These calculated values have been blurred a little, so none is exact

| compound | space group | case | functional | binding energy (positive if they attract) (Nb_Hf(0) + v_O(0) → Nb_Hf–v_O(0)) [eV] |
|---|---|---|---|---|
| monoclinic hafnium oxide | P2₁/c, No. 14 | Nb_Hf-V_O | approximate HSE06 hybrid DFT | 0.57 |